# Learned estimates of DFT results for known or invented materials

According to ML-r2SCAN, SnGe2N4 (I-43d) (temperature: 300 K) has a lattice thermal conductivity κ_pure of isotopically pure material of 49 W m⁻¹ K⁻¹. According to ML-r2SCAN, Al(SeO3)F (P21/c) (temperature: 300 K) has a lattice thermal conductivity κ_pure of isotopically pure material of 10.7 W m⁻¹ K⁻¹. According to ML-r2SCAN, Cs15RbSn8I36Br12 (P1) (temperature: 300) has a direction-averaged phonon thermal conductivity of the isotopically pure crystal at 300 K from the Boltzmann transport equation with r2SCAN of 0.240 W m⁻¹ K⁻¹. According to ML-r2SCAN+rVV10, Cs6GaSb3 (P21/m) (temperature: 300) has a direction-averaged phonon thermal conductivity of the isotopically pure crystal at 300 K from the Boltzmann transport equation with r2SCAN of 0.33 W m⁻¹ K⁻¹. At the ML-r2SCAN level, CaLaF5 (P21/c) shows a direction-averaged phonon thermal conductivity of the isotopically pure crystal at 300 K from the Boltzmann transport equation with r2SCAN of 1.77 W m⁻¹ K⁻¹. According to ML-r2SCAN, Sr2Ta2O7 (Fd-3m) (at 300 K) has a lattice thermal conductivity κ_pure of isotopically pure material of 3.5 W m⁻¹ K⁻¹. According to ML-r2SCAN, In2GaFe6S9 (P1) (at 300 K) has a lattice thermal conductivity κ_pure of isotopically pure material of 2.12 W m⁻¹ K⁻¹. According to ML-r2SCAN+U, Cd2As3O8 (I4122) (temperature: 300 K) has a lattice thermal conductivity κ_pure of isotopically pure material of 1.43 W m⁻¹ K⁻¹. At the ML-r2SCAN level, LiSr2Zn(B2O5)(BO3) (P21/c) (temperature: 300 K) shows a lattice thermal conductivity κ_pure of isotopically pure material of 1.54 W m⁻¹ K⁻¹. According to ML-r2SCAN+rVV10, Ba3Sr3Si4SnO16 (Pc) (temperature: 300) has a direction-averaged phonon thermal conductivity of the isotopically pure crystal at 300 K from the Boltzmann transport equation with r2SCAN of 1.06 W m⁻¹ K⁻¹. According to ML-r2SCAN, Zn2AuInTe4 (Pmn21) has a direction-averaged phonon thermal conductivity of the isotopically pure crystal at 300 K from the Boltzmann transport equation with r2SCAN of 1.07 W m⁻¹ K⁻¹. At the ML-r2SCAN level, Ho2SiO5 (Pnma) (temperature: 300 K) shows a lattice thermal conductivity κ_pure of isotopically pure material of 7.8 W m⁻¹ K⁻¹. At the ML-r2SCAN+rVV10 level, Cu2HgSiTe4 (I-42m) (temperature: 300 K) shows a lattice thermal conductivity κ_pure of isotopically pure material of 2.50 W m⁻¹ K⁻¹. At the ML-r2SCAN+U level, CaNiNb2O7 (P-1) (temperature: 300 K) shows a lattice thermal conductivity κ_pure of isotopically pure material of 3.3 W m⁻¹ K⁻¹. At the ML-r2SCAN+rVV10 level, BaSr2Ga2P4 (Pc) (temperature: 300 K) shows a lattice thermal conductivity κ_pure of isotopically pure material of 1.77 W m⁻¹ K⁻¹. According to ML-r2SCAN, La2CdO4 (C2/m) (temperature: 300 K) has a lattice thermal conductivity κ_pure of isotopically pure material of 3.4 W m⁻¹ K⁻¹.